Estimates for ideal, clean interfaces

We ran surrogate r2SCAN+rVV10 on a CuAu (101) coating on CuAl2-structured Ni2B (101) (remark: this method has passed no lab check, and failed one on pairs that react) and found that its work of separation is 3.27 J/m².
We ran surrogate r2SCAN+rVV10 on Ia-3 Y2O3(110) on P42/mnm NiF2(100) and found that its work of separation is 0.9 J/m².
When Fm-3m Al(111) on R-3m Ba3V2O8(0001) is calculated with surrogate r2SCAN+rVV10 (remark: this method failed a lab check: work of separation), the work of separation is 0.31 J/m².
We ran surrogate r2SCAN+rVV10 on Pm-3m HoTl (111)/P4/nmm SrTiN2 (001) (remark: this method failed a lab check: work of separation) and found that its work of separation is 1.22 J/m².
When C2/m Sr2Ru3O10 (10-1)/Fm-3m AgCl (100) is calculated with surrogate r2SCAN+rVV10 (remark: this method failed a lab check: work of separation), the work of separation is 0.72 J/m².
When P6_222 TaGe2 (10-10)/Fm-3m SrF2 (110) is calculated with surrogate r2SCAN+rVV10 (remark: this method failed a lab check: work of separation), the work of separation is 0.95 J/m².
When a Cr (110) coating on CuAl2-structured Ta2Si (101) is calculated with surrogate r2SCAN+rVV10 (remark: this method has passed no lab check, and failed one on pairs that react), the work of separation is 4.66 J/m².
When Pnma TiSi (001)/C2/c Ta2O5 (100) is calculated with surrogate r2SCAN+rVV10 (remark: this method failed a lab check: work of separation), the work of separation is 1.15 J/m².
When Cmmm Ta5B6(010) on Fm-3m Al(111) is calculated with surrogate r2SCAN+rVV10, the work of separation is 3.59 J/m².
When R-3m BaNiF6(10-10) on P63mc CdSe(10-10) is calculated with surrogate r2SCAN+rVV10, the work of separation is 0.58 J/m².
When P6_3/mmc Cd (0001)/Fm-3m BaTe (100) is calculated with surrogate r2SCAN+rVV10 (remark: this method failed a lab check: work of separation), the work of separation is 0.57 J/m².
When R3m NiS (02-21)/Pm-3m KMgF3 (100) is calculated with surrogate r2SCAN+rVV10 (remark: this method failed a lab check: work of separation), the work of separation is 0.27 J/m².
When P4_2/mnm TiO2 (110)/Pnma YCuS2 (100) is calculated with surrogate r2SCAN+rVV10, the work of separation is 1.37 J/m².
We ran surrogate r2SCAN+rVV10 on P6_3/mmc Mg (10-10)/Pm-3m HoHg (100) and found that its work of separation is 1.78 J/m².
When Fm-3m Ir (100)/I4_1/amd BaCu2O2 (001) is calculated with surrogate r2SCAN+rVV10 (remark: this method failed a lab check: work of separation), the work of separation is 1.84 J/m².
We ran surrogate r2SCAN+rVV10 on Im-3m K (100)/P-3m1 CaCd2As2 (0001) (remark: this method failed a lab check: work of separation) and found that its work of separation is 0.65 J/m².
When P6_3/mmc NiSb (10-11)/Im-3m Nb (100) is calculated with surrogate r2SCAN+rVV10, the work of separation is 3.68 J/m².
When P-3m1 Co2AlSi2 (0001)/Pnma Ca3SiO (110) is calculated with surrogate r2SCAN+rVV10 (remark: this method failed a lab check: work of separation), the work of separation is 1.95 J/m².
When P6_3/mmc Ti (0001)/P4bm Ba2TiSi2O8 (110) is calculated with surrogate r2SCAN+rVV10 (remark: this method failed a lab check: work of separation), the work of separation is 2.51 J/m².
We ran surrogate r2SCAN+rVV10 on I4/mmm In (001)/I-4 Cu2ZnGeTe4 (001) (remark: this method failed a lab check: work of separation) and found that its work of separation is 0.92 J/m².
When P4_12_12 Ti5Si4 (001)/R-3c Ni3C (10-14) is calculated with surrogate r2SCAN+rVV10, the work of separation is 4.82 J/m².
We ran surrogate r2SCAN+rVV10 on CuZn(110) on B-ended VB2(0001) (aluminium diboride structure) (remark: this method has passed no lab check, and failed one on pairs that react) and found that its work of separation is 3.09 J/m².
When Pm-3m TlCl (110)/R-3m B6O (0001) is calculated with surrogate r2SCAN+rVV10, the work of separation is 0.95 J/m².
We ran surrogate r2SCAN+rVV10 on Fm-3m LiCl(100) on Pnnm OsP2(101) and found that its work of separation is 0.29 J/m².
When Fm-3m K2Pt (111)/P4/nmm NaMgAs (101) is calculated with surrogate r2SCAN+rVV10, the work of separation is 0.73 J/m².
When Im-3m Na (100)/C2/m Lu2Si2O7 (010) is calculated with surrogate r2SCAN+rVV10 (remark: this method failed a lab check: work of separation), the work of separation is 0.94 J/m².
When Fd-3m Ge(110) on Immm Sr2PdO3(001) is calculated with surrogate r2SCAN+rVV10, the work of separation is 0.59 J/m².
When Pm-3m HoHg (110)/Fd-3m Si (100) is calculated with surrogate r2SCAN+rVV10 (remark: this method failed a lab check: work of separation), the work of separation is 2.35 J/m².
We ran surrogate r2SCAN+rVV10 on P6_3/mmc PtSb (10-11)/C2/m MgV2O6 (001) (remark: this method failed a lab check: work of separation) and found that its work of separation is 0.59 J/m².
We ran surrogate r2SCAN+rVV10 on Fm-3m Xe (111)/P2_1/m PbTi3O7 (100) and found that its work of separation is 0.21 J/m².
When Fd-3m NdPt2 (100)/I-4 Cu2ZnSnS4 (100) is calculated with surrogate r2SCAN+rVV10 (remark: this method failed a lab check: work of separation), the work of separation is 2.52 J/m².
When Pbcn Mo2C (010)/I4/mcm CoSn2 (100) is calculated with surrogate r2SCAN+rVV10, the work of separation is 2.67 J/m².